These calculated values have been blurred a little, so none is exact.

Density functional theory with approximate DFT-r2SCAN puts the upper limit on E_mig for 3D diffusion for Hf migration by the vacancy mechanism in Ga2O3 (C2/m, β-phase, on Ga's site, paired with a vacancy of Ga, charge -2) (remark: r2SCAN's barrier changed by -0.35 eV from the smaller supercell to the larger, so it may not be converged in the cell's size) at about 3.67 eV.
Approximate r2SCAN+rVV10 with HSE06 band edges conduction band step from the bottom layer to the top layer for WTe2 on WSSe: -0.48 eV.
The migration energy (E_m) for three-dimensional transport that approximate DFT-r2SCAN assigns to Sb migration by the interstitial mechanism in Al2O3 (R-3c, corundum, charge -1) (remark: In r2SCAN a form with the displaced host atom further from the guest, or the host further rearranged, lies up to 0.2 eV below the lowest compact form) is about 1.0 eV.
If approximate DFT-HSE06 is used for the Ge/Si(001) heterojunction with Se on an interfacial Ge or Si site (1.69×10¹⁴ atoms/cm²), the resulting impurity energy at the interface relative to the Si interior is 0.07 eV.
With approximate DFT-HSE06, the migration barrier E_m in the [1 0 0] direction for Br interstitial migration in ordered Hf0.5Zr0.5O2 (Pc, #7, ordered ferroelectric, singly negative) (remark: In r2SCAN a form with the displaced host atom further from the guest, or the host further rearranged, lies up to 0.6 eV below the lowest compact form) is 0.97 eV.
For Te_Si-Pt_Si in silicon (Si), the (+2/+1) charge transition level below the CBM expected from approximate DFT-HSE06 is 1.05 eV.
In the approximate r2SCAN+rVV10 with HSE06 band edges description of W2B(001) [I4/mcm] on top of PbSb2O6(10-12) [P-31m] (remark: this method failed a lab check: a barrier's change between two metals on one substrate), the n-type barrier height is 0.5 eV.
This section concerns Va_N-F_O in sinoite (disilicon dinitride oxide) (remark: F_O–v_N can rearrange into a lower defect), whose (−1/−2) charge transition level below the CBM in approximate DFT-HSE06 is about 1.3 eV.
In the approximate r2SCAN+rVV10 description of a film of MgAg(111) [Pm-3m] on Sr2NBr(0001) [R-3m] (remark: this method failed a lab check: work of separation), the ideal work of separation (W_sep) is about 0.30 J m-2.
Next is Nb(100)/monolayer h-BN, where approximate r2SCAN+rVV10 puts the W_ad (unrelaxed) at about 1.24 J m-2.
At the approximate DFT-r2SCAN level, the W_sep (unrelaxed) for the interface between crystalline ScZr and ZrO2, with 2 O/nm² at the interface (remark: a learned potential made the glass) is 4.88 J m-2.
